Surrogate-model predictions

surrogate r2SCAN+rVV10 predicts that Pd20Te7(01-12)/PtP2(110) (remark: this method failed a lab check: work of separation) has an interface separation energy of 2.28 J m-2.

surrogate r2SCAN+rVV10 gives C2/c Ta2O5(100) on F-43m GaP(110) an interface separation energy of 0.38 J m-2.

surrogate r2SCAN+rVV10 predicts that KNbO3(100)/Sr3P4(100) has an interface separation energy of 0.46 J m-2.

surrogate r2SCAN+rVV10 gives CaZn2As2(10-11)/Ca2Al2O5(110) an interface separation energy of 1.08 J m-2.

surrogate r2SCAN+rVV10 predicts that BaCu2S2(101)/CaZn2As2(0001) has an interface separation energy of 0.84 J m-2.

surrogate r2SCAN+rVV10 gives hexagonal MoTe2(0001)/SrSb2O6(11-20) an interface separation energy of 0.37 J m-2.

surrogate r2SCAN+rVV10 predicts that RuO2(101)/TiO2(100) [P42/mnm] (remark: this method failed a lab check: work of separation) has an interface separation energy of 0.65 J m-2.

surrogate r2SCAN+rVV10 gives V3B4(001)/MgPd(110) an interface separation energy of 2.95 J m-2.

surrogate r2SCAN+rVV10 gives Hf(10-11)/Cr3C2(001) an interface separation energy of 4.65 J m-2.

surrogate r2SCAN+rVV10 predicts that Nb5B6(010)/Ag(100) has an interface separation energy of 2.82 J m-2.

surrogate r2SCAN+rVV10 gives cubic TaN(100)/SrZn2As2(0001) (remark: this method failed a lab check: work of separation) an interface separation energy of 1.22 J m-2.

surrogate r2SCAN+rVV10 predicts that K2SnCl6(110)/BaZnF4(010) has an interface separation energy of 0.21 J m-2.

surrogate r2SCAN+rVV10 gives Pm-3m VRh3(110) on Fm-3m Al(110) an interface separation energy of 5.48 J m-2.

surrogate r2SCAN+rVV10 predicts that TaC(100)/YPtSb(110) (remark: this method failed a lab check: work of separation) has an interface separation energy of 1.59 J m-2.

surrogate r2SCAN+rVV10 predicts that the interface between Ir(001) and N-terminated MoN(11−20) (δ-MoN structure) (remark: this method has passed no lab check, and failed one on pairs that react) has a work of interfacial separation per unit area of 2.75 J m-2.

surrogate r2SCAN+rVV10 predicts that Hf2S(0001)/Ca2Ge(001) (remark: this method failed a lab check: work of separation) has an interface separation energy of 1.92 J m-2.

surrogate r2SCAN+rVV10 gives TiSi2(001) [Fddd]/Pb(100) an interface separation energy of 1.45 J m-2.

surrogate r2SCAN+rVV10 predicts that PtIn2(111)/cubic ZnS(110) (remark: this method failed a lab check: work of separation) has an interface separation energy of 0.66 J m-2.

surrogate r2SCAN+rVV10 predicts that ZrSiS(001)/LiAlSi(110) (remark: this method failed a lab check: work of separation) has an interface separation energy of 0.49 J m-2.

surrogate r2SCAN+rVV10 gives NbBO4(110)/MnPS3(001) an interface separation energy of 0.21 J m-2.

surrogate r2SCAN+rVV10 predicts that RbSmO2(10-14)/SrH2(100) has an interface separation energy of 0.76 J m-2.

surrogate r2SCAN+rVV10 gives KBr(110)/rhombohedral LaAlO3(11-20) an interface separation energy of 0.44 J m-2.

surrogate r2SCAN+rVV10 predicts that LaSb(100)/monoclinic HfO2(11-1) (remark: this method failed a lab check: work of separation) has an interface separation energy of 0.81 J m-2.

surrogate r2SCAN+rVV10 gives Zr3Ge(100)/YPt2(100) an interface separation energy of 3.66 J m-2.

surrogate r2SCAN+rVV10 gives Nb3Al2C(100)/Li(100) an interface separation energy of 2.23 J m-2.

surrogate r2SCAN+rVV10 gives LaPd3(111)/W2C(101) an interface separation energy of 3.07 J m-2.

surrogate r2SCAN+rVV10 predicts that YB12(110)/HfSi2(010) has an interface separation energy of 3.52 J m-2.

surrogate r2SCAN+rVV10 gives Pm-3m CsPbBr3(110) on I-42d CdGeAs2(110) an interface separation energy of 0.37 J m-2.

surrogate r2SCAN+rVV10 predicts that Pm-3m ScPt(110) on Cmc21 Al4CO4(110) (remark: this method failed a lab check: work of separation) has an interface separation energy of 1.47 J m-2.

surrogate r2SCAN+rVV10 gives Y2BiO2(101)/ThO2(111) (remark: this method failed a lab check: work of separation) an interface separation energy of 1.16 J m-2.

surrogate r2SCAN+rVV10 gives Bi4Ge3O12(110)/K2S(110) an interface separation energy of 1.22 J m-2.

surrogate r2SCAN+rVV10 gives the interface between AgMg(110) and Sc2Si2O7(110) (thortveitite structure) (remark: this method failed a lab check: a work of adhesion's change between two substrates) a work of interfacial separation per unit area of 0.94 J m-2.